Note: every value here is a machine-learned estimate of the named method's result; none was calculated or measured. Some random noise has been added.

For a substitutional Au dopant paired with a substitutional Mg dopant (AuGe–MgGe) in diamond-cubic germanium (Fd-3m), the Eb (neutral defects, positive = bound) expected from ML-estimated HSE06 is about 1.3 eV.
ML-estimated HSE06 | interstitial Al next to interstitial F in rhombohedral LaAlO3 (R-3c) | binding energy (energy cost of separating the pair) for neutral pair from neutral constituents | 4.6 eV
For one zinc atom in an interstitial position where CoSi (FeSi type) meets Si(110) (remark: an idealized interface), the energy of segregation (dopant at the optimal interface site minus dopant in the semiconductor) expected from ML-estimated r2SCAN is -2.45 eV.
For the segregation energy (energy change on moving the dopant from inside the semiconductor to its most stable interface site) of indium substituting for Si at the interface between amorphous Ho2Si2O7 and Si(001) (remark: an idealized interface; a learned potential made the glass), ML-estimated r2SCAN yields -0.2 eV.
For substitutional Mg on the Y site complexed with substitutional Se on the O site (Mg_Y–Se_O) in cubic yttria (Ia-3), ML-estimated HSE06 gives the binding energy of the complex for neutral pair from neutral constituents (energy cost of separating the pair) as 1.1 eV.
Result for Nb on Ge's site next to interstitial W in diamond-cubic Ge (Fd-3m), ML-estimated HSE06 level, binding energy (positive if they attract) (between neutral defects): about 1.6 eV.
